Machine-learning estimates for real and hypothetical materials (not simulated directly):

Crystal & Symmetry & Functional & Remark & Result \\
\hline
LaCr3O6 & P21/c & ML-HSE06 hybrid DFT & - & high-frequency dielectric constant ε∞ 4.77 \\
Li6Mg2CuP3 & R-3 & ML-DFT (PBEsol) & - & incompressibility 50.2 GPa \\
RuCoFe2Sc2 & C2/m & ML-r2SCAN meta-GGA & - & plasma energy ħω_p 3.01 eV \\
single-layer SnSe on a RhTe2 electrode & - & ML-r2SCAN+rVV10 with HSE06 band edges & this method failed a lab check & ΦBn 1.31 eV \\